Estimates, from a fitted model

# ML-estimated elastic constant C33 [gigapascals]; ML-estimated enthalpy of formation [eV per atom]; ML-estimated thermal conductivity [W/(m K)]; ML-estimated atomic volume [Å³/atom]; ML-estimated melting temperature T_m [kelvins]
TbGa2Ni2C is 215 -0.53 19 14.1 1484
KSrB5H2O10 is 43.2 -2.50 2.0 11.0 960
Rb2Eu2O9N2 is 66 -1.90 2.1 15.1 1002
Rb3Na3Cr2RuO11 is 67 -1.89 1.5 15.9 1008
SrSnF6 is 56 -3.28 2.7 17.2 1144
RhN is 530 0.08 51 10.2 1704
BaCo6 is 177 0.05 16 15.1 1378
Zr0.4Ce0.6O2 is 332 -3.79 7.6 12.8 2583